Machine-learning estimates, not calculations

InGaZnO₄ (indium gallium zinc oxide) (P2/m), defect pair of iron substituting for indium and silicon substituting for zinc (FeIn–SiZn), ordered alloy by surrogate HSE06 → E_bind for Fermi energy at the conduction band edge (positive means attraction) 0.7 eV
rhombohedral LaAlO3 (R-3c), C on La's site next to interstitial Be by ML-estimated HSE06 (remark: shallow levels aren't counted) → E(3+/1+) - E_VBM 2.95 eV
GaSb (F-43m), Ta migration by the interstitial mechanism, zinc-blende, charge +1 by ML-r2SCAN → migration barrier 1.37 eV
2H-AlN, defect pair of manganese substituting for aluminum and interstitial sodium (Mn_Al–Naᵢ) by ML-HSE06 (remark: shallow levels aren't counted) → E(2+/1+) - E_VBM 0.73 eV